ML estimates for materials that may not exist

crystal	functional	remark	result
AlSb0.8125As0.1875/InSb0.25As0.75, coherently strained to (001)-oriented AlSb	ML-HSE06 + SOC	this method failed a lab check	ΔE_v (AlAs0.1875Sb0.8125 relative to InAs0.75Sb0.25) -0.11 eV
MgSe0.125S0.875/AlP, coherently strained to (001)-oriented GaAs	ML-HSE06 + SOC	this method failed a lab check	ΔE_v (MgS0.875Se0.125 relative to AlP) -1.60 eV
In0.5Al0.5As0.5625P0.4375/Al0.5625Ga0.4375As0.375Sb0.625, coherently strained to (110)-oriented InP	ML-HSE06 + SOC	this method failed a lab check	ΔE_v (In0.5Al0.5As0.5625P0.4375 relative to Al0.5625Ga0.4375As0.375Sb0.625) -0.71 eV
GaP0.375As0.625/AlAs, coherently strained to (001)-oriented GaAs	ML-HSE06 + SOC	this method failed a lab check	ΔE_v (GaAs0.625P0.375 relative to AlAs) 0.48 eV
Ga0.4375In0.5625As/In0.1875Al0.75Ga0.0625As0.625Sb0.375, coherently strained to (001)-oriented GaAs	ML-HSE06 + SOC	this method failed a lab check	ΔE_v (In0.5625Ga0.4375As relative to In0.1875Al0.75Ga0.0625As0.625Sb0.375) -0.10 eV
Si/Sn0.03125Ge0.96875, coherently strained to (001)-oriented Zn0.6875Cd0.3125Se	ML-HSE06 + SOC	this method failed a lab check	ΔE_v (Si relative to Ge0.96875Sn0.03125) -0.56 eV
AlAs/In0.125Al0.8125Ga0.0625As0.8125P0.1875, coherently strained to (001)-oriented GaAs	ML-HSE06 + SOC	this method failed a lab check	ΔE_v (AlAs relative to In0.125Al0.8125Ga0.0625As0.8125P0.1875) -0.07 eV
InP/ZnS0.3125Se0.125Te0.5625, coherently strained to (001)-oriented InP	ML-HSE06 + SOC	this method failed a lab check	ΔE_v (InP relative to ZnS0.3125Se0.125Te0.5625) -0.13 eV
In0.0625Al0.9375N/Al0.5Ga0.5N on Al0.125Ga0.875N(0001)	ML-HSE06 + SOC	this method failed a lab check	ΔE_v (In0.0625Al0.9375N relative to Al0.5Ga0.5N) -0.23 eV
In0.125Al0.25Ga0.625Sb/In0.0625Al0.625Ga0.3125Sb, coherently strained to (001)-oriented InP	ML-HSE06 + SOC	this method failed a lab check	ΔE_v (In0.125Al0.25Ga0.625Sb relative to In0.0625Al0.625Ga0.3125Sb) 0.19 eV
Cd0.5625Zn0.4375Se/CdTe0.125S0.875, coherently strained to (001)-oriented ZnTe	ML-HSE06 + SOC	this method failed a lab check	ΔE_v (Zn0.4375Cd0.5625Se relative to CdS0.875Te0.125) 0.13 eV
GaAs0.125Sb0.875/Al0.25Ga0.75As0.5625Sb0.4375 on GaAs(001)	ML-HSE06 + SOC	this method failed a lab check	ΔE_v (GaAs0.125Sb0.875 relative to Al0.25Ga0.75As0.5625Sb0.4375) 0.57 eV
InAs/Hg0.0625Zn0.9375Te on Al0.125Ga0.875Sb(001)	ML-HSE06 + SOC	this method failed a lab check	ΔE_v (InAs relative to Hg0.0625Zn0.9375Te) 0.04 eV
In0.8125Ga0.1875As0.5P0.5/In0.625Al0.375As on InP(001)	ML-HSE06 + SOC	this method failed a lab check	ΔE_v (In0.8125Ga0.1875As0.5P0.5 relative to In0.625Al0.375As) -0.02 eV
GaSb0.625As0.375/Ga0.75In0.25As, coherently strained to (110)-oriented InP	ML-HSE06 + SOC	this method failed a lab check	ΔE_v (GaAs0.375Sb0.625 relative to In0.25Ga0.75As) 0.46 eV
CdTe/CdTe0.875Se0.125, coherently strained to (110)-oriented CdTe	ML-HSE06 + SOC	this method failed a lab check	ΔE_v (CdTe relative to CdSe0.125Te0.875) 0.04 eV
Cd0.5625Hg0.4375S/Al0.5625In0.4375As, coherently strained to (001)-oriented InP	ML-HSE06 + SOC	this method failed a lab check	ΔE_v (Hg0.4375Cd0.5625S relative to In0.4375Al0.5625As) -0.70 eV
Hg0.0625Zn0.9375S0.4375Se0.5625/Al0.5In0.5P, coherently strained to (001)-oriented In0.375Ga0.625As	ML-HSE06 + SOC	this method failed a lab check	ΔE_v (Hg0.0625Zn0.9375S0.4375Se0.5625 relative to In0.5Al0.5P) -0.22 eV
Ga0.6875In0.3125P/Ga0.5625In0.4375P, coherently strained to (110)-oriented GaP0.8125Sb0.1875	ML-HSE06 + SOC	this method failed a lab check	ΔE_v (In0.3125Ga0.6875P relative to In0.4375Ga0.5625P) -0.05 eV
InAs/Ga0.0625Al0.9375As, coherently strained to (001)-oriented In0.25Ga0.75As	ML-HSE06 + SOC	this method failed a lab check	ΔE_v (InAs relative to Al0.9375Ga0.0625As) 0.70 eV
GaSb0.9375As0.0625/InP, coherently strained to (110)-oriented InAs	ML-HSE06 + SOC	this method failed a lab check	ΔE_v (GaAs0.0625Sb0.9375 relative to InP) 0.88 eV
In0.1875Al0.125Ga0.6875As/Si0.46875Ge0.53125 on Al0.875Ga0.125As(001)	ML-HSE06 + SOC	this method failed a lab check	ΔE_v (In0.1875Al0.125Ga0.6875As relative to Si0.46875Ge0.53125) -0.23 eV
Ga0.1875In0.8125As/AlSb0.8125As0.1875, coherently strained to (001)-oriented InAs0.8125P0.1875	ML-HSE06 + SOC	this method failed a lab check	ΔE_v (In0.8125Ga0.1875As relative to AlAs0.1875Sb0.8125) -0.11 eV
In0.125Al0.875As/InAs0.25P0.75 on InP(001)	ML-HSE06 + SOC	this method failed a lab check	ΔE_v (In0.125Al0.875As relative to InAs0.25P0.75) -0.05 eV